Surrogate-model predictions

| Crystal | Theory | Remark | Work of separation [J/m^2] |
|---|---|---|---|
| P6/mmm NdGa2(0001) grown on P6_3/mmc Tl(0001) | ML-estimated r²SCAN+rVV10 | - | 1.66 |
| Pm-3m K3AuO(110) grown on Pa-3 ZnSe2(110) | ML-estimated r²SCAN+rVV10 | - | 1.05 |
| P6_3/mmc Tc(0001) grown on P6_3/mmc MoSe2(0001) | ML-estimated r²SCAN+rVV10 | this method failed a lab check: work of separation | 1.41 |
| Im-3 IrAs3(110) on P-62m NaO(10-10) | ML-estimated r²SCAN+rVV10 | - | 1.35 |